ML-r2SCAN predicts that amorphous As83Sc13Y4 oxide (remark: a learned potential made the glass) has a formation energy of -2.09 eV per atom.
ML-r2SCAN predicts that tetragonal Ga$_{3}$PdSi$_{12}$ [P4/mmm, no. 123] has a shear modulus of elasticity of 42.2 GPa.
ML-HSE06 gives a monoclinic KNaTiO$_{3}$(10$\bar{1}$) slab [C2/c, no. 15] (from the bulk band edges) a VBM depth below vacuum of 6.03 eV.
ML-r2SCAN+rVV10 gives tetragonal Np(IO$_{3}$)$_{4}$ [P4$_{2}$/n, no. 86] a formation energy per atom of -0.94 eV per atom.
ML-PBEsol predicts that Cs3C14 [C2/m] has a compression modulus of 75 GPa.
ML-r2SCAN gives tetragonal Ba$_{9}$Sr$_{19}$Rh$_{6}$O$_{43}$ [P4, no. 75] an orientation-averaged linear expansion coefficient α(300 K) of 11.7 10⁻⁶/K.
ML-r2SCAN+rVV10 gives Ta$_{3}$N$_{5}$(110) grown on MnF$_{2}$(100) (remark: this method failed a lab check) an interface separation energy of 1.07 J/m^2.
ML-HSE06+SOC predicts that the junction between In$_{0.8125}$Ga$_{0.1875}$As$_{0.875}$P$_{0.125}$ and In$_{0.375}$Ga$_{0.625}$As, coherently strained to (001)-oriented InP (remark: this method failed a lab check) has a conduction band discontinuity ΔE$_{c}$ (positive if higher in In$_{0.375}$Ga$_{0.625}$As) of 0.08 eV.
an ML model of a learned potential predicts that a-S-Sb-Ge-Ga (28 at.% Sb, 16 at.% Ge and 11 at.% Ga, balance S) has a volumetric mass density of 4.28 g/cm³.
ML-r2SCAN predicts that orthorhombic Ca$_{2}$Ti$_{2}$Tl [Cmmm, no. 65] has a formation energy per atom of -0.07 eV per atom.
ML-HSE06 predicts that a triclinic Li(AsF$_{6}$)$_{2}$(010) slab [P$\bar{1}$, no. 2] (from the bulk band edges) has a VBM depth below vacuum of 11.91 eV.
ML-r2SCANh predicts that trigonal Y$_{3}$Mo(PO$_{4}$)$_{4}$ [P3, no. 143] (remark: without LO-TO splitting) has a highest-frequency Γ mode without LO–TO splitting of 1189 1/cm.
ML-r2SCAN predicts that crystalline Hf$_{3}$YC$_{4}$/amorphous HfO$_{2}$ (remark: a learned potential made the glass) has a rigid work of separation of 3.58 J/m^2.
ML-HSE06 on a learned potential's paths predicts that Ti$_\text{i}$ migration in orthorhombic Ti$_{2}$SnO$_{6}$ [C222$_{1}$, no. 20] (ion charge: 1, path: the easiest) has a migration energy barrier of 2.03 eV.
ML-r2SCAN predicts that monoclinic BaAlSiO$_{4}$F [P2$_{1}$/c, no. 14] has a compression modulus of 71 GPa.
ML-r2SCAN on a learned potential's paths gives O vacancy (V$_\text{O}$) diffusion in monoclinic C$_{14}$H$_{9}$NOS [P2$_{1}$, no. 4] (ion charge: -2, path: the easiest) a migration energy barrier of 1.18 eV.